These calculated values have been blurred a little, so none is exact

Q: What does approximate hybrid DFT (HSE06) give for the Sn_Hf–Sc_Hf center in monoclinic HfO2 (No. 14)?
A: The pairing energy for neutral pair from neutral constituents (positive means attraction) is -0.19 eV.